Predictions of a model fitted to DFT for possibly hypothetical materials

Calculations on (NH4)2S2O8 in P21/c with ML-r2SCAN+rVV10 (remark: without LO-TO splitting) yield a maximum zone-center phonon frequency (no LO-TO splitting) of 3595 cm^-1.
With ML-r2SCAN, we obtain for Ga5Sb3Te3 in Pmm2 (remark: without LO-TO splitting) a maximum zone-center phonon frequency (no LO-TO splitting) of 235 cm^-1.
Calculations on KAlS2 in C2/c with ML-r2SCAN+rVV10 (remark: without LO-TO splitting) yield a maximum zone-center phonon frequency (no LO-TO splitting) of 516 cm^-1.
Calculations on CaAgO2 in C2/m with ML-HSE06 (remark: without LO-TO splitting) yield a maximum zone-center phonon frequency (no LO-TO splitting) of 538 cm^-1.